compound	space group	case	functional	phonon frequency below which 50% of the heat is carried [cm^-1]
Li2SrBe4O6	P4/ncc	at 300 K	ML-r²SCAN	80.4
BeSrSiO4	#91	at 300 K	ML-r²SCAN	69.5
CaLa8Zn7Ag8F48	P1	at 300 K	ML-r²SCAN	34.5
CaBaB2O5	#14	at 300 K	ML-r2SCAN+U	44.4
BeLiH3	#62	at 300 K	ML-r²SCAN	101
ScYO2Se	P21/m	at 300 K	ML-r²SCAN	65.9
Na8SiSb4	#227	at 300 K	ML-r2SCAN+rVV10	26.7
GdGeBr7	#14	at 300 K	ML-r²SCAN	18.1
Ni4InLi2AsO9	#4	at 300 K	ML-r2SCAN+U	65.6
GdNi2BTa2O10	#11	at 300 K	ML-r2SCAN+U	56.3
Co2Sn4O9	#165	at 300 K	ML-r2SCAN+U	56.1
AgBSeS	#24	at 300 K	ML-r²SCAN	54.3
In3Zr2ThSe9	#2	at 300 K	ML-r2SCAN+rVV10	24.8
BiGa3AlSm3O12	#74	at 300 K	ML-r²SCAN	52.6
NbHoCa2O6	#71	at 300 K	ML-r²SCAN	63.8
RbMnS2O8	#12	at 300 K	ML-r2SCAN+U	78.9
GaGeAsO6	#163	at 300 K	ML-r²SCAN	96
TiGd2O5	#14	at 300 K	ML-r²SCAN	42.8
Rh2BaO4	#62	at 300 K	ML-r²SCAN	79.5
Ce2SeS2	#166	at 300 K	ML-r2SCAN+rVV10	46.8
NdNaSeO4	#4	at 300 K	ML-r2SCAN+rVV10	42.2
CuCeCsI6	#5	at 300 K	ML-r2SCAN+rVV10	17.6
Pt2PdMnO6	#65	at 300 K	ML-r2SCAN+U	72.3
Mo6Ba5As6SeS36O5	#111	at 300 K	ML-r²SCAN	25.7
CuCsC	#63	at 300 K	ML-r2SCAN+rVV10	97
FeRb2GeSe4	#121	at 300 K	ML-r²SCAN	36.3
AgSmTe2	P-4m2	at 300 K	ML-r2SCAN+rVV10	22.5
Sn3NiTm4O12	#52	at 300 K	ML-r2SCAN+U	48.3
BaLiPS4	#34	at 300 K	ML-r²SCAN	31.2
Sb2B4O12C2	#1	at 300 K	ML-r²SCAN	52.1
Hg4Sb8Te11S5	#8	at 300 K	ML-r2SCAN+rVV10	19.5
AlTeO4F	#2	at 300 K	ML-r²SCAN	70.2